{"formula": "Ag2BaSnS4(010) [I222]/La2SiO5(10-1) [P21/c] heterointerface", "xc": "ML-r2SCAN+rVV10 with HSE06 band edges", "hole barrier from Ag2BaSnS4 into La2SiO5 [eV]": 2.42}
{"formula": "Ba3Au3Zn", "sg": "C2/m", "case": "(001) surface", "xc": "ML-r²SCAN", "electron work function [eV]": 2.29}
{"formula": "monoclinic Zn2Ge2AsP3(201) surface", "sg": "C2", "xc": "ML-r2SCAN+rVV10", "surface energy per unit area [J m⁻²]": 1.02}
{"formula": "orthorhombic Ca2Pt3As", "sg": "Fmmm", "case": "neutral vacancy on the Ca sublattice (V_Ca), Ca-rich", "xc": "ML-r²SCAN", "formation enthalpy [eV]": 3.93}
{"formula": "tetragonal Cs16Ag8Al7IBr48", "sg": "I4/m", "xc": "ML-HSEsol", "estimated bandgap [eV]": 1.30}
{"formula": "monoclinic TlCuSc2S4", "sg": "C2/m", "xc": "ML-r²SCAN", "electron effective mass m* [m_0]": 0.87}
{"formula": "CsTiTe2", "sg": "R-3m", "case": "(10-14) surface", "xc": "ML-r2SCAN+rVV10", "surface energy per unit area [J m⁻²]": 0.27}
{"formula": "M′-fergusonite-structured YTaO4(−111)/CuPd(110) interface", "xc": "ML-r2SCAN+rVV10 with HSE06 band edges", "Schottky barrier to the conduction band [eV]": 2.15}
{"formula": "TlAgV2O6", "sg": "C2/c", "case": "(100) surface", "xc": "ML-r²SCAN", "ionization potential [eV]": 5.97}
{"formula": "monoclinic Tl2PbUSe4", "sg": "P2/m", "case": "H at an interstitial site (H_i), at the defect's most favorable μ limit", "xc": "ML-r2SCAN+rVV10 with HSE06 band edges", "remark": "further charges may be stable", "defect formation energy with EF halfway between the VBM and CBM [eV]": 1.52}
{"formula": "Sr0.5Pb0.5SnO3/LaAl0.5Sc0.5O3 on KTaO3(001)", "xc": "an ML model of a dielectric-dependent hybrid + SOC", "remark": "this method failed a lab check", "hole barrier from Sr0.5Pb0.5SnO3 into LaAl0.5Sc0.5O3 [eV]": 0.53}
{"formula": "Zr0.7Sc0.3O1.85/GaN interface", "xc": "ML-r2SCAN with hybrid band edges", "remark": "a learned potential made the glass; this method failed a lab check", "conduction-edge offset (Zr0.7Sc0.3O1.85 relative to GaN) [eV]": 1.43}
{"formula": "tetragonal Ir4Ni5(001) surface", "sg": "I4/mmm", "xc": "ML-r²SCAN", "electron work function [eV]": 4.71}
{"formula": "rhombohedral HgCdS2(11-20) surface", "sg": "R3m", "xc": "ML-r2SCAN+rVV10", "ionization potential [eV]": 5.96}
{"formula": "Co(0001) on ZrSiO4(101) (zircon structure)", "xc": "ML-r2SCAN+rVV10 with HSE06 band edges", "Schottky barrier to the conduction band [eV]": 2.98}
{"formula": "tetragonal Zn3CrO6", "sg": "P-421m", "xc": "ML-r2SCAN+U and HSE06", "ε(0)": 11.8}
{"formula": "triclinic YBe3Sb15Mo9O45", "sg": "P-1", "case": "Mo and Be on each other's sites, charge: 0", "xc": "ML-r2SCAN+U", "antisite pair formation energy (nearby sites) [eV]": 1.59}
{"formula": "AgAs15O40", "sg": "C2", "xc": "ML-r²SCAN", "incompressibility [GPa]": 97}
{"formula": "PbTiO3/SrZr0.75Sn0.25O3 on SrTiO3(001)", "xc": "an ML model of a dielectric-dependent hybrid + SOC", "remark": "this method failed a lab check", "electron barrier from PbTiO3 into SrZr0.75Sn0.25O3 [eV]": 2.38}
{"formula": "V2AlC(0001) [P63/mmc] covered by Nb2B3(010) [Cmcm]", "xc": "ML-r2SCAN+rVV10", "remark": "this method failed a lab check", "work of separation per unit area [J m⁻²]": 4.72}
{"formula": "CaLa3W6O24", "sg": "P1", "xc": "ML-HSE", "heat of formation [eV per atom]": -2.57}
{"formula": "BiScO3/Sr0.5Ca0.5HfO3 on LaScO3(001)", "xc": "an ML model of a dielectric-dependent hybrid + SOC", "remark": "this method failed a lab check", "electron barrier from BiScO3 into Sr0.5Ca0.5HfO3 [eV]": 1.75}
{"formula": "amorphous Mg75La22Si3 oxide", "xc": "ML-r²SCAN", "remark": "a learned potential made the glass", "ΔEf [eV per atom]": -2.96}
{"formula": "hexagonal MgNb3S6", "sg": "P6322", "xc": "ML-r²SCAN", "heat of formation [eV per atom]": -1.41}